Surrogate-model predictions

With ML-r²SCAN+rVV10, we obtain for IrO2 (101) grown on CaCd2Sb2 (0001) (remark: this method failed a lab check: work of separation) a work of separation of 1.2 J m-2.
With ML-r²SCAN+rVV10, we obtain for a Ni (111) coating on Si-terminated W5Si3 (110) (remark: this method has passed no lab check, and failed one on pairs that react) a work of separation of 4.3 J m-2.
With ML-r²SCAN+rVV10, we obtain for I4/mcm Mo2B(211) on Cmcm Pd3S(001) a work of separation of 3.3 J m-2.
With ML-r²SCAN+rVV10, we obtain for Pnma SrCO3(101) on 4H SiC(11-20) a work of separation of 1.1 J m-2.
Calculations on F-43m LiAlSi(110) on F-43m ZnSe(110) with ML-r²SCAN+rVV10 yield a work of separation of 1.6 J m-2.
Calculations on Fm-3m NaF(100) on P-4m2 HgCdTe2(001) [zincblende (100)] with ML-r²SCAN+rVV10 yield a work of separation of 0.3 J m-2.
With ML-r²SCAN+rVV10, we obtain for Bi (0001) grown on V (100) a work of separation of 1.9 J m-2.
Calculations on Ti3AlC (100) grown on hexagonal Co (10-10) with ML-r²SCAN+rVV10 yield a work of separation of 4 J m-2.